# Predictions of a model fitted to DFT for possibly hypothetical materials (not first-principles results)

Co (0001)/CrB-type NbB (111) interface by ML-r²SCAN+rVV10 (remark: this method failed a lab check) → interfacial cleavage energy 4.47 J m⁻²
tetragonal Ag2ZnSnTe4 (space group I-4, tetragonal) by ML-r2SCAN → high-frequency dielectric constant ε∞ (r2SCAN) 11.3
HfRu (110)/Cu (110) junction, coincidence cell 2 by ML-r²SCAN+rVV10 (remark: this method failed a lab check) → work of separation (WoS) 3.72 J m⁻²
trigonal Sc3YCu8 (10-13) surface (space group P3m1, trigonal) by ML-r2SCAN → surface energy σ 1.53 J m⁻²
monoclinic La2Au2Al (space group C2/m, monoclinic) by ML-r2SCAN → incompressibility 68 GPa
Fr2K2Tl3InAuI13 (space group Cm) by ML-r²SCAN+rVV10 → ΔHf -0.93 eV atom⁻¹
a-TiO2-HfO2 (molar ratio 70:30) by ML-r²SCAN+rVV10 (remark: a learned potential made the glass) → formation energy per atom -3.44 eV atom⁻¹
Al (111)/ZrSi2 (001) junction by ML-r²SCAN+rVV10 (remark: this method failed a lab check) → work of separation (WoS) 1.97 J m⁻²
ZrSn2O4 (space group P21/c) by ML-r²SCAN+rVV10 → effective mass of holes 0.98 m0
orthorhombic Sr3Ag5N6 (123) surface (space group Immm, orthorhombic) by ML-r2SCAN → E_ads of NH3 (r2SCAN) -0.84 eV
La (001)/orthorhombic perovskite-type LaGaO3 (100) interface by ML-r²SCAN+rVV10 (remark: this method failed a lab check) → interfacial cleavage energy 2.40 J m⁻²
La(001) on LiF(001) (rock salt structure) by ML-r²SCAN+rVV10 with HSE06 band edges → n-type SBH 4.30 eV